Throughout this document, values are a machine-learned model's estimates of what the named functional would produce, not calculations or measurements. Some random noise has been added.

The table lists the ML-HSE06 defect binding energy (pair and separate parts all uncharged, positive means bound) for the Cr-on-Ge substitution and Se on the Ge sublattice on neighbouring sites in SiGe (F-43m) as 1.7 eV.
Here the neutral-state binding energy for one vanadium atom in place of a host Zn atom and interstitial Ru side by side in wurtzite ZnO is given by ML-HSE06 as about 2.2 eV.
If you need the impurity-modified work of separation for the Y(0001)/anti-CdI2-type Ta2C(01-11) stack with 1.3e15 Si atoms per square centimetre between the layers (remark: this method has passed no lab check, and failed one on pairs that react), ML-r2SCAN+rVV10 gives 3.35 J/m².
Within ML-HSE06, the neutral complex binding energy for substitutional Cu on the Al site in the first coordination shell of substitutional Bi on the O site in Al2O3 (C2/m) comes to 3.8 eV.
Question: For one S atom in place of a host As atom next to a single Hf atom replacing B in BAs, what is the defect-pair binding energy (all species neutral, positive for attraction) in ML-HSE06? Answer: 2.0 eV.
The defect-defect binding energy for a pair of adjacent defects in Ge (Fd-3m) comprising the W_i defect and a single In atom replacing Ge (remark: all defects neutral), according to ML-HSE06, is 1.4 eV.
Note that the ML-r2SCAN+rVV10 relaxed adhesion energy (work per area to split the interface, minimized over which surface keeps the impurity) for the In(101)/ZrSi2(001) (C49 structure) boundary decorated with 7.3 C atoms per square nanometre (remark: this method has passed no lab check, and failed one on pairs that react) is about 1.0 J/m².
The ML-HSE06 value of the binding energy (energy released when two neutral defects form a neutral pair) for germanium with a single Ag interstitial sitting right next to substitutional Cr is about 1.7 eV.
The ML-HSE06 result for the binding energy of the added interstitial of a vacancy whose nearest neighbours include three N in Ge after capturing one Pt atom in an interstitial position (remark: all defects neutral) is 1.57 eV.
The ML-HSE06 data give the trapping energy (energy released when the neutral cluster binds one more neutral interstitial) for a single Cl interstitial trapped by a vacant site bordered by three Ga in substitutional positions in Ge (Fd-3m) as about 4.4 eV.
Evaluating the defect-pair binding energy for a single As atom replacing Ge next to S substituting for Ge in SiGe (remark: all defects neutral) with ML-HSE06 gives 0.3 eV.
The ML-HSE06 result for the neutral complex binding energy of P occupying one O site immediately neighbouring the Ca-on-Ti substitution in anatase TiO2 is 2.0 eV.
Estimated neutral complex binding energy for Ca on a host lattice site with the Au_i defect as its nearest neighbour in silicon (ML-HSE06): 2.1 eV.
The ML-HSE06 value of the pair binding strength (energy by which the neutral pair lies below its separate neutral constituents) for the Se vacancy next to the F-on-Se substitution in monolayer WSe2 is about 0.5 eV.
For the total neutral-cluster binding energy of a vacant site bordered by three Se and one Ga in substitutional positions in germanium, ML-HSE06 yields 6.7 eV.
